1. SnSr3 in Pm-3m, #221: ML-DFT-r2SCAN intensity reflection coefficient at 550 nm 51 %
2. Hg2In3Al3CaSb2As6 in Cm, #8, antisite Hg on the Ca sublattice (HgCa), in the growth that favours it most: ML-r2SCAN+rVV10 with HSE06 band edges (remark: further charges may be stable) formation energy E_f of the defect with charge 0 for a Fermi level at the top of the valence band 0.5 eV
3. In2ZnAl2Sc2Mg in P3m1, #156: ML-DFT-r2SCAN intensity reflection coefficient at 450 nm 58 %
4. Zn2YbAs2 in P-3m1, #164: ML-DFT-r2SCAN B/G 1.7
5. Ag4GaLa3Se2S6 in P-42_1m, #113: ML-r2SCAN+rVV10 zero-point energy 28 meV/atom
6. AcI2Cl in Cmcm, #63: ML-r2SCAN+rVV10 shifted to the HSE06 gap long-wavelength refractive index 2.0
7. Ir9NiNb2 in P4/mmm, #123: ML-DFT-r2SCAN reflectance dip wavelength 605 nm
8. HoNi2Bi3O9 in P63mc: ML-r2SCAN+U CIELAB lightness 47